Machine-learning estimates, not calculations

compound, symmetry, case, method, remark, result
zincblende BAs, "F-43m, cubic", "diffusion of boron-site niobium via boron vacancies, neutral charge state", surrogate DFT-r2SCAN, -, migration barrier 3.95 eV
4H-SiC, -, interstitial beryllium atom paired with an interstitial oxygen atom, surrogate DFT-HSE06, -, "Eb (Be(i)•• + O(i)× -> (Be(i)-O(i))••, isolated defects minus complex) 1.47 eV"
rocksalt TaC, "Fm-3m, cubic", diffusion of tantalum-site lutetium via tantalum vacancies, ML-predicted DFT-r2SCAN, -, migration barrier 4.95 eV
rutile SnO2, P42/mnm, As on O's site next to Se on O's site, ML-DFT-HSE06, -, "Eb (As(O)• + Se(O)× -> (As(O)-Se(O))•, isolated defects minus complex) 0.99 eV"
cubic Y2O3, Ia-3, Mo on Y's site next to Na on Y's site, ML-estimated DFT-HSE06, -, "Eb (Mo(Y)••• + Na(Y)′′ -> (Mo(Y)-Na(Y))•, isolated defects minus complex) 1.84 eV"
GaSb, F-43m, "Be migration by the interstitial mechanism, zinc-blende, charge +2", ML-predicted DFT-HSE06, -, migration barrier 0.45 eV
rutile GeO2, "P42/mnm, tetragonal", "arsenic interstitial migration, 5+ charge state", ML-estimated DFT-HSE06, -, migration barrier 1.31 eV
wurtzite GaN, P63mc, C on N's site next to interstitial F, surrogate DFT-HSE06, shallow levels aren't counted, E(0/1-) - E_VBM 1.82 eV
ZrHfO4, "Pc, monoclinic", "tantalum on the hafnium site paired with an interstitial chromium atom, an ordered alloy", ML-estimated DFT-HSE06, shallow levels aren't counted, E(2-/3-) - E_VBM 5.08 eV
bixbyite In2O3, Ia-3, Se on O's site next to interstitial K, ML-predicted DFT-HSE06, -, "Eb (Se(O)•••• + K(i)• -> (Se(O)-K(i))•••••, isolated defects minus complex) -1.12 eV"
diamond-cubic Ge, Fd-3m, Sb on Ge's site next to interstitial K, ML-DFT-HSE06, shallow levels aren't counted, E(2+/0) - E_VBM 0.66 eV
monoclinic ZrO2, -, tantalum on the zirconium site paired with an interstitial chromium atom, ML-estimated DFT-HSE06, shallow levels aren't counted, E(3+/2+) - E_VBM 2.57 eV
beta-Si3N4, -, iron on the silicon site paired with titanium on the silicon site, ML-predicted DFT-HSE06, shallow levels aren't counted, E_CBM - E(1-/2-) 2 eV
sinoite (Si2N2O), -, antisite nitrogen on the oxygen sublattice paired with an interstitial vanadium atom, surrogate DFT-HSE06, -, "Eb (N(O)′ + vanadium(i)•• -> (N(O)-vanadium(i))•, isolated defects minus complex) 2.78 eV"
ZnGaInO4, "P2/m, monoclinic", "tin on the zinc site paired with titanium on the gallium site, an ordered alloy", ML-estimated DFT-HSE06, shallow levels aren't counted, E(2+/1+) - E_VBM 2.88 eV
cubic Sc2O3, Ia-3, Ga on Sc's site next to Li on Sc's site, surrogate DFT-HSE06, -, "Eb (neutral defects, isolated defects minus complex) 0.52 eV"
C, "Fd-3m, cubic", hafnium substitutional paired with an interstitial cobalt atom, ML-predicted DFT-HSE06, -, "Eb (Hf(C)× + Co(i)′ -> (Hf(C)-Co(i))′, isolated defects minus complex) 1.38 eV"
θ-Al2O3, "C2/m, monoclinic", "diffusion of aluminum-site lithium via aluminum vacancies, 5- charge state", surrogate DFT-HSE06, -, migration barrier 2.23 eV
garnet Al5Y3O12, "Ia-3d, cubic", "tungsten interstitial migration, 6+ charge state", surrogate DFT-r2SCAN, -, migration barrier 2.11 eV
w-AlN, -, potassium on the aluminum site paired with zinc on the aluminum site, surrogate DFT-HSE06, -, "Eb (K(Al)′′ + Zn(Al)′ -> (K(Al)-Zn(Al))′′′, isolated defects minus complex) -0.92 eV"
hexagonal BN, -, sulfur on the nitrogen site paired with zinc on the boron site, surrogate DFT-HSE06, -, "Eb (neutral defects, isolated defects minus complex) 5.11 eV"
hexagonal La2O3, -, carbon on the oxygen site paired with lutetium on the lanthanum site, ML-estimated DFT-HSE06, -, "Eb (C(O)•• + Lu(La)× -> (C(O)-Lu(La))••, isolated defects minus complex) 0.61 eV"
MgO, "Fm-3m, cubic", potassium on the magnesium site paired with nitrogen on the oxygen site, ML-predicted DFT-HSE06, -, "Eb (K(Mg)′ + N(O)• -> (K(Mg)-N(O))×, isolated defects minus complex) 1.4 eV"
zincblende InP, -, aluminum on the indium site paired with sodium on the indium site, ML-predicted DFT-HSE06, -, "Eb (Al(In)× + Na(In)′′ -> (Al(In)-Na(In))′′, isolated defects minus complex) 0.03 eV"